Estimates from a network trained on simulations for real and hypothetical materials:

compound	functional	result
cubic Na(111) on a trigonal TiSe2(0001) substrate	ML-r²SCAN+rVV10	work function of Na minus that of TiSe2 -2.9 eV
Pm-3m YMg(110) on P63/mmc Mg(10-10), fit 3	ML-r²SCAN+rVV10	work function of YMg minus that of Mg 0.1 eV
cubic YNi2(110) on a cubic LaH2(111) substrate	ML-r²SCAN+rVV10	work function of YNi2 minus that of LaH2 1.5 eV
hexagonal Ti5Si3(10-10) on a hexagonal Mo2GaC(10-10) substrate	ML-r²SCAN+rVV10	work function of Ti5Si3 minus that of Mo2GaC -0.5 eV
orthorhombic PdGe(111) on a hexagonal CuS(0001) substrate, coincidence cell 2	ML-r²SCAN+rVV10	work function of PdGe minus that of CuS 1.0 eV
cubic HfIr3(100) on a cubic ErSb(100) substrate	ML-r²SCAN+rVV10	work function of HfIr3 minus that of ErSb 1.1 eV
P-6m2 MoC(11-20) on P6/mmm VB2(10-12)	ML-r²SCAN+rVV10	work function of MoC minus that of VB2 0.4 eV
cubic Sc3InN(100) on a tetragonal Pd4S(110) substrate, coincidence cell 4	ML-r²SCAN+rVV10	work function of Sc3InN minus that of Pd4S -1.4 eV
cubic NiSi2(111) on a cubic Co2FeAl(100) substrate	ML-r²SCAN+rVV10	work function of NiSi2 minus that of Co2FeAl 0.4 eV
cubic LaSb(100) on a tetragonal Fe2B(101) substrate	ML-r²SCAN+rVV10	work function of LaSb minus that of Fe2B -0.3 eV
I41/amd Sn(101) on I4/mcm W5Si3(110)	ML-r²SCAN+rVV10	work function of Sn minus that of W5Si3 -0.4 eV
cubic Fe3O4(100) on a tetragonal NbP(001) substrate	ML-r²SCAN+rVV10	work function of Fe3O4 minus that of NbP 0.3 eV
orthorhombic Ru2Si(010) on a cubic Ga(110) substrate	ML-r²SCAN+rVV10	work function of Ru2Si minus that of Ga 0.5 eV
tetragonal TiAl(101) on a tetragonal Nb4N5(001) substrate	ML-r²SCAN+rVV10	work function of TiAl minus that of Nb4N5 1.4 eV
tetragonal Nb3B2(100) on a hexagonal NbSi2(0001) substrate, coincidence cell 4	ML-r²SCAN+rVV10	work function of Nb3B2 minus that of NbSi2 -0.3 eV
cubic V3Si(100) on a tetragonal W5Si3(101) substrate	ML-r²SCAN+rVV10	work function of V3Si minus that of W5Si3 -0.7 eV
hexagonal Cd(0001) on a cubic Al(111) substrate	ML-r²SCAN+rVV10	work function of Cd minus that of Al -0.2 eV
tetragonal In(110) on a cubic Au(111) substrate	ML-r²SCAN+rVV10	work function of In minus that of Au -1.2 eV
tetragonal In(110) on a tetragonal Ni3P(100) substrate, coincidence cell 2	ML-r²SCAN+rVV10	work function of In minus that of Ni3P -0.7 eV
I4/mmm In(101) on P63/mmc Ru(0001)	ML-r²SCAN+rVV10	work function of In minus that of Ru -1.2 eV
hexagonal Ti2AlC(0001) on a tetragonal Co2B(101) substrate	ML-r²SCAN+rVV10	work function of Ti2AlC minus that of Co2B 0.2 eV
tetragonal Ta5Ge3(110) on a tetragonal CoSn2(110) substrate	ML-r²SCAN+rVV10	work function of Ta5Ge3 minus that of CoSn2 -0.4 eV
cubic V(110) on a cubic LuPd(110) substrate	ML-r²SCAN+rVV10	work function of V minus that of LuPd 1.4 eV
cubic Ni3Ge(100) on a cubic Cu(100) substrate, coincidence cell 3	ML-r²SCAN+rVV10	work function of Ni3Ge minus that of Cu 0.4 eV